Surrogate-model predictions

Q: What does estimated r²SCAN+rVV10 give for R-3m KSmS2(10-14) on Fm-3m HfO2(110)?
A: The work of separation is 0.9 J/m2.

Task: estimate the estimated r²SCAN+rVV10 result for P63/mmc boron nitride (0001) on a R-3 manganese titanate (0001) substrate.
Answer: work of separation 0.5 J/m2

Task: estimate the estimated r²SCAN+rVV10 result for P63/mmc Mo2GaC(10-10) on a Fm-3m PtIn2(110) substrate.
Answer: work of separation 1.6 J/m2

Task: estimate the estimated r²SCAN+rVV10 result for P63/mmc Tc(10-10) on I4/mcm Mo2B(001).
Answer: work of separation 5.5 J/m2

Q: What does estimated r²SCAN+rVV10 give for Fm-3m dirhodium phosphide (111) on a P63/mmc nickel antimonide (10-10) substrate?
A: The work of separation is 1.8 J/m2.

Q: What does estimated r²SCAN+rVV10 give for Fm-3m scandium antimonide (100) on a Fm-3m silver(111) substrate?
A: The work of separation is 1.4 J/m2.

Task: estimate the estimated r²SCAN+rVV10 result for Pnma SrNbO3(101) on a Fm-3m calcium sulfide (100) substrate (remark: this method failed a lab check: work of separation).
Answer: work of separation 1.7 J/m2

Task: estimate the estimated r²SCAN+rVV10 result for C2/m Ni3Sn4(100) on a Fm-3m lanthanum monosulfide (100) substrate.
Answer: work of separation 2 J/m2

Task: estimate the estimated r²SCAN+rVV10 result for P213 PdGa(100) on an I4/m Ti5Te4(100) substrate.
Answer: work of separation 0.9 J/m2

Task: estimate the estimated r²SCAN+rVV10 result for Fm-3m Co2MnGe(110) on a Fm-3m Co2MnSn(111) substrate.
Answer: work of separation 4.3 J/m2

Task: estimate the estimated r²SCAN+rVV10 result for the nickel(111)/C-terminated ζ-Fe2N-structured ditungsten carbide (110) interface (remark: this method has passed no lab check, and failed one on pairs that react).
Answer: work of separation 3.5 J/m2

Q: What does estimated r²SCAN+rVV10 give for I4/mmm TiAl3(001) on I41md TaAs(001)?
A: The work of separation is 4.4 J/m2.

Q: What does estimated r²SCAN+rVV10 give for Cmcm yttrium monosilicide (001) on a P63/mmc hafnium(0001) substrate?
A: The work of separation is 2.8 J/m2.

Q: What does estimated r²SCAN+rVV10 give for I-42m Zr3GeO8(001) on a P42/mcm silver hexafluorotantalate (001) substrate?
A: The work of separation is 0.7 J/m2.

Q: What does estimated r²SCAN+rVV10 give for Pm-3m yttrium hexaboride (111) on a P-3m1 MgAl2C2(0001) substrate (remark: this method failed a lab check: work of separation)?
A: The work of separation is 1.5 J/m2.

Task: estimate the estimated r²SCAN+rVV10 result for Pm-3m TiRu(111) on a C2/m Ni3Sn4(001) substrate.
Answer: work of separation 3.5 J/m2

Q: What does estimated r²SCAN+rVV10 give for Im-3m Li(110) on Pm-3m TmMg(110)?
A: The work of separation is 1.4 J/m2.

Task: estimate the estimated r²SCAN+rVV10 result for P63/mmc vanadium aluminum carbide (0001) on an I-42d CaGeN2(110) substrate (remark: this method failed a lab check: work of separation).
Answer: work of separation 3 J/m2

Task: estimate the estimated r²SCAN+rVV10 result for I-42d AgGaS2(110) on I-42m Cu2HgGeS4(110).
Answer: work of separation 0.9 J/m2

Task: estimate the estimated r²SCAN+rVV10 result for NiAl(110) on B-ended W2B(001) (CuAl2 structure) (remark: this method has passed no lab check, and failed one on pairs that react).
Answer: work of separation 3.6 J/m2

Task: estimate the estimated r²SCAN+rVV10 result for P21/c molybdenum dioxide (010) on a Fm-3m calcium sulfide (100) substrate (remark: this method failed a lab check: work of separation).
Answer: work of separation 0.6 J/m2

Task: estimate the estimated r²SCAN+rVV10 result for R-3c LaCuO3(01-12) on a Pm-3m NdCd(110) substrate.
Answer: work of separation 5.5 J/m2

Task: estimate the estimated r²SCAN+rVV10 result for Pnnm Ti2Se(010) on a P63/mmc hafnium(10-10) substrate.
Answer: work of separation 3.2 J/m2

Q: What does estimated r²SCAN+rVV10 give for P4/mmm PdHg(110) on a Fm-3m aluminum(100) substrate?
A: The work of separation is 2.4 J/m2.

Task: estimate the estimated r²SCAN+rVV10 result for R-3m PtCoO2(01-12) on a Pnma nickel monosilicide (001) substrate.
Answer: work of separation 2.6 J/m2

Task: estimate the estimated r²SCAN+rVV10 result for P63/mmc Ti2AlC(0001) on C2/c Pd5B2(100).
Answer: work of separation 4.5 J/m2

Task: estimate the estimated r²SCAN+rVV10 result for Fm-3m Co2MnSn(111) on a Fm-3m magnesium sulfide (100) substrate (remark: this method failed a lab check: work of separation).
Answer: work of separation 1.5 J/m2

Q: What does estimated r²SCAN+rVV10 give for R-3m RbLaO2(10-14) on Pbam Bi2Al4O9(010)?
A: The work of separation is 0.6 J/m2.

Q: What does estimated r²SCAN+rVV10 give for R3m indium monoselenide (0001) on a P2/c magnesium tungstate (010) substrate?
A: The work of separation is 0.3 J/m2.

Q: What does estimated r²SCAN+rVV10 give for Fddd SrN6(011) on a Pnma lanthanum indate (001) substrate?
A: The work of separation is 1.2 J/m2.

Q: What does estimated r²SCAN+rVV10 give for Cmcm TiSi2(021) on P6/mmm YGa2(0001)?
A: The work of separation is 2.6 J/m2.

Task: estimate the estimated r²SCAN+rVV10 result for Fd-3m LaRu2(111) on a Pm-3m ZrIr3(111) substrate.
Answer: work of separation 3.9 J/m2